Within ML-r2SCAN meta-GGA, Ba$_4$Y$_8$Mg$_7$SnC$_{12}$ (C2) is found to have an estimated energy gap of 0.00 eV.